Cu₁₆In₂NiPt₁₁ in C2/m
functional: ML-DFT-r2SCAN
spin polarization of the current: 25 %

BiIn₃S₄ in Cc, point defect Auᵢ
functional: ML-r2SCAN+rVV10, against HSE06's band edges
deepest defect transition level, from the nearer of the VBM and CBM: 0.189 eV

Ir₁₇Mg₃₅MnSi₄Y₉ in C2/c
functional: ML-DFT-r2SCAN
solar absorptance of an opaque sample: 42.5 %

Ba₃O₉Te₂ in P6₃/mmc
functional: ML-DFT-r2SCAN
electron Fröhlich parameter α_e: 2.82

Cu₂Se₂TeZr in C2/m, point defect V_{Se}×, under selenium-rich conditions
functional: ML-DFT-r2SCAN
defect formation energy (no ionic relaxation): 3.78 eV

La₂Mn₂O₇ in Fd-3m
functional: ML-r2SCAN+U
Curie-Weiss temperature θ_CW: 106 K

C₆HfN₈Sb₂Zn in P-1
functional: ML-DFT-HSE06
electronic polarisability: 34.5 Å³ per formula unit

InNpSe4 in P2/m, at 300 K
functional: ML-r2SCAN+rVV10
4ph percentage of the scattering rate of heat-carrying modes: 8.2